These calculated values have been blurred a little, so none is exact

approximate HSE06 hybrid DFT run on HfO2 (space group Pca2_1, no. 29), pair made of a substitutional yttrium impurity at the hafnium site and a substitutional aluminum impurity at the hafnium site finished: binding energy (positive if they attract) (Al_Hf(0) + Y_Hf(0) → Al_Hf–Y_Hf(0)) = 1.33 eV
approximate HSE06 hybrid DFT run on ZrSiO4 (space group I4_1/amd, no. 141), silicon–oxygen divacancy (remark: v_O–v_Si can rearrange into a lower defect; v_Si can rearrange into a lower defect) finished: binding energy (positive if they attract) (Fermi level at the host's own trapped electron's level) = -0.98 eV
approximate HSE06 hybrid DFT run on 4H-SiC (space group P6_3mc, no. 186), pair made of the silicon vacancy and a substitutional phosphorus impurity at the silicon site (remark: P_Si–v_Si can rearrange into a lower defect; v_Si(-4) may not be converged; v_Si can rearrange into a lower defect) finished: binding energy (positive if they attract) (Fermi level at the conduction band's bottom) = 2.09 eV
approximate HSE06 hybrid DFT run on β-Si3N4, pair made of an oxygen interstitial defect and a substitutional boron impurity at the silicon site (remark: B_Si–O_i(0) can rearrange into a lower defect; B_Si–O_i can rearrange into a lower defect) finished: binding energy (positive if they attract) (between neutral defects) = 1.34 eV
approximate HSE06 hybrid DFT run on c-In2O3, pair made of a substitutional silicon impurity at the indium site and a substitutional carbon impurity at the oxygen site (remark: C_O–Si_In(+3) has rearranged away from the named sites) finished: binding energy (positive if they attract) (between neutral defects) = 1.4 eV
approximate HSE06 hybrid DFT run on tetragonal SrTiO3 (space group I4/mcm), vacancy of Sr next to interstitial H (remark: sensitive to the host's soft mode; the perfect host can distort, which the reference lacks; the host may rearrange around v_Sr–H_i(+1); the host may rearrange around v_Sr(0)) finished: binding energy (positive if they attract) (Fermi level at the host's own trapped hole's level) = 0.85 eV
approximate HSE06 hybrid DFT run on cubic diamond (C), pair made of a substitutional sulfur atom and a substitutional germanium atom finished: binding energy (positive if they attract) (Fermi level at the valence band's top) = -0.67 eV
approximate HSE06 hybrid DFT run on Si, pair made of a substitutional sulfur atom and a substitutional aluminum atom finished: binding energy (positive if they attract) (between neutral defects) = 2.11 eV
approximate HSE06 hybrid DFT run on alpha-Al2O3, pair made of a substitutional carbon impurity at the aluminum site and a substitutional carbon impurity at the aluminum site finished: binding energy (positive if they attract) (C_Al(+1) + C_Al(+2) → C_Al–C_Al(+3)) = 1.02 eV
approximate HSE06 hybrid DFT run on InGaZnO4 (space group P2/m), Al on Ga's site next to Hf on In's site, an ordered alloy finished: binding energy (positive if they attract) (Al_Ga(0) + Hf_In(+1) → Al_Ga–Hf_In(+1)) = 0.04 eV
approximate HSE06 hybrid DFT run on GaP, pair made of a substitutional oxygen impurity at the phosphorus site and a substitutional magnesium impurity at the gallium site finished: binding energy (positive if they attract) (Fermi level at the valence band's top) = 1.56 eV
approximate HSE06 hybrid DFT run on zinc-blende SiGe, pair made of a substitutional boron impurity at the silicon site and a substitutional arsenic impurity at the silicon site, compositionally ordered alloy (remark: As_Si–B_Si(0) can rearrange into a lower defect; B_Si(-1) can rearrange into a lower defect) finished: binding energy (positive if they attract) (As_Si(+1) + B_Si(-1) → As_Si–B_Si(0)) = 0.23 eV
approximate HSE06 hybrid DFT run on GaAs, pair made of a substitutional magnesium impurity at the gallium site and a substitutional copper impurity at the gallium site finished: binding energy (positive if they attract) (between neutral defects) = 0.2 eV
approximate HSE06 hybrid DFT run on alpha-quartz GeO2 (space group P3_121, no. 152), pair made of a substitutional nitrogen impurity at the oxygen site and a substitutional fluorine impurity at the oxygen site (remark: the host may rearrange around F_O–N_O(+3); F_O–N_O(+3) may not be converged; the host may rearrange around N_O(+2)) finished: binding energy (positive if they attract) (F_O(+1) + N_O(+2) → F_O–N_O(+3)) = -0.64 eV
approximate HSE06 hybrid DFT run on alpha-SnO (space group P4/nmm), N on O's site next to N on O's site finished: binding energy (positive if they attract) (between neutral defects) = -0.26 eV
approximate HSE06 hybrid DFT run on GaN, pair made of the nitrogen vacancy and a substitutional arsenic impurity at the nitrogen site finished: binding energy (positive if they attract) (Fermi level at the valence band's top) = -0.18 eV
approximate HSE06 hybrid DFT run on HfZrO4 (space group Pc), La on Hf's site next to Ta on Hf's site, an ordered alloy (remark: some electrons of La_Hf–Ta_Hf(-5) may be the host's own; La_Hf–Ta_Hf(-5) may not be converged; some electrons of Ta_Hf(-4) may be the host's own) finished: binding energy (positive if they attract) (La_Hf(-1) + Ta_Hf(-4) → La_Hf–Ta_Hf(-5)) = -0.33 eV
approximate HSE06 hybrid DFT run on HfSiO4 (space group I41/amd), P on Si's site next to P on Si's site (remark: some electrons of P_Si–P_Si(-6) may be the host's own; P_Si–P_Si(-6) may not be converged; the host may rearrange around P_Si–P_Si(-6); some electrons of P_Si(-3) may be the host's own) finished: binding energy (positive if they attract) (P_Si(-3) + P_Si(-3) → P_Si–P_Si(-6)) = -1.16 eV
approximate HSE06 hybrid DFT run on hexagonal La2O3, pair made of a hydrogen interstitial defect and a substitutional hafnium impurity at the lanthanum site (remark: a level of Hf_La(0) may be missing) finished: binding energy (positive if they attract) (between neutral defects) = 3.48 eV
approximate HSE06 hybrid DFT run on rhombohedral perovskite AlLaO3, pair made of a hydrogen interstitial defect and the aluminum vacancy (remark: the host may rearrange around v_Al–H_i(0); the host may rearrange around v_Al(-1)) finished: binding energy (positive if they attract) (v_Al(-1) + H_i(+1) → v_Al–H_i(0)) = 1.87 eV
approximate HSE06 hybrid DFT run on cubic Y2O3, pair made of a substitutional silicon impurity at the yttrium site and a substitutional nitrogen impurity at the oxygen site finished: binding energy (positive if they attract) (N_O(-1) + Si_Y(-1) → N_O–Si_Y(-2)) = 0.65 eV
approximate HSE06 hybrid DFT run on InP, pair made of the phosphorus vacancy and a substitutional selenium impurity at the phosphorus site finished: binding energy (positive if they attract) (Se_P(+1) + v_P(+1) → Se_P–v_P(+2)) = 0.34 eV
approximate HSE06 hybrid DFT run on Ge, pair made of a fluorine interstitial defect and a substitutional arsenic atom finished: binding energy (positive if they attract) (As_Ge(+1) + F_i(-1) → As_Ge–F_i(0)) = 0.26 eV
approximate HSE06 hybrid DFT run on α-quartz SiO2 (space group P3221), Sn on Si's site next to interstitial Li finished: binding energy (positive if they attract) (between neutral defects) = 2.9 eV